ML estimates for real and hypothetical materials (not simulated directly):

Formula, Symmetry, System, Method, Remark, Result
Ge4Se9, "Pca2_1, No. 29", As(Se), ML-r2SCAN+rVV10 with HSE06 band edges, further charges may be stable, transition level above valence band (0/-1) 1.42 eV
Pd9Ag2Sb, "P4/mmm, No. 123", -, ML-r2SCAN, -, plasma frequency 3.85 eV
CuZn15, "P-6m2, No. 187", -, "ML-r2SCAN, quasi-harmonic to first order", -, mean linear thermal expansion at 300 K by r2SCAN 22.1 10⁻⁶/K
YAg3PdO4, "Pnma, No. 62", -, ML-r2SCAN, -, static permittivity 13.9
Ta3Te12Mo4Ir2Se6, "C2/m, No. 12", -, ML-r2SCAN+rVV10, -, estimated band gap 0.00 eV
non-crystalline (CaO)0.516(SiO2)0.409(Sc2O3)0.075, -, -, ML-r2SCAN with HSE06's shift, a learned potential made the glass; this method failed a lab check, estimated Tauc gap 6.08 eV
K7O2I2Br, "Pna2_1, No. 33", -, ML-r2SCAN+rVV10, -, mean electron mass 0.41 electron masses
non-crystalline C50Si32H18 (ρ = 1.859 g/cm³), -, -, ML-r2SCAN+rVV10, a learned potential made the glass, formation energy 0.31 eV/atom
YPt2Sn, P63/mmc, -, ML-r2SCAN, -, resistivity at 300 K 17.0 μΩ cm
(0001) La4As3Te surface, "P-3m1, No. 164", -, ML-r2SCAN, -, surface energy 0.93 J/m²
La3GaTe6, Cmc21, -, ML-r2SCAN+rVV10, -, shear modulus 17.4 GPa
In0.3125Ga0.6875As0.4375Sb0.5625/Al0.125Ga0.875As0.75P0.25 on In0.125Al0.0625Ga0.8125As(001), -, -, ML-HSE06+SOC, this method failed a lab check, hole barrier from the first layer into the second 0.88 eV
Ba2Ni2CuN2, "C2/c, No. 15", -, ML-r2SCAN, -, plasma frequency 2.64 eV
KNd2NaS4, Cmcm, "(130) surface, from the bulk band edges", ML-HSE06, 4f levels left out, ionization potential 5.37 eV
LaGe6N9, "Cmcm, No. 63", -, ML-r2SCAN, -, hole mass 2.26 m_e
"ErS/Si(100) interface, with interfacial In", -, -, ML-r2SCAN with HSE06 band edges, this method failed a lab check; 4f levels left out, electron barrier 0.53 eV